- amorphous Hf89La11 oxynitride with 42% N: ML-DFT (r2SCAN) (remark: a learned potential made the glass) dielectric constant κ (static) 24.4
- Y0.35Hf0.34Al0.31OxNy glass (N/(N+O) = 0.2): ML-DFT (r2SCAN) (remark: a learned potential made the glass) dielectric constant κ (static) 17.2
- Si0.85Nb0.15O2.075 glass: ML-DFT (r2SCAN) (remark: a learned potential made the glass) dielectric constant κ (static) 4.75
- Si0.63Y0.24Al0.13OxNy glass (N/(N+O) = 0.2): ML-DFT (r2SCAN) (remark: a learned potential made the glass) dielectric constant κ (static) 8.8
- Si0.76Ti0.14Zr0.1O2 glass: ML-DFT (r2SCAN) (remark: a learned potential made the glass) dielectric constant κ (static) 5.52
- amorphous In56Ga31Sn13 oxide: ML-DFT (r2SCAN) (remark: a learned potential made the glass) dielectric constant κ (static) 14.8
- amorphous Pb14Ag37S49: ML-DFT (r2SCAN) (remark: a learned potential made the glass) dielectric constant κ (static) 19.5
- Si0.42B0.23Ca0.2Al0.15O1.61 glass: ML-DFT (r2SCAN) (remark: a learned potential made the glass) dielectric constant κ (static) 6.08